Surrogate-model predictions for real and hypothetical materials (not first-principles results)

ML-r2SCAN+rVV10 predicts that Br3CdTl (No. 62) has an average phonon frequency of 84 cm⁻¹. ML-r2SCAN meta-GGA predicts that CoSe6V3 (No. 2) has an average phonon frequency of 163 cm⁻¹.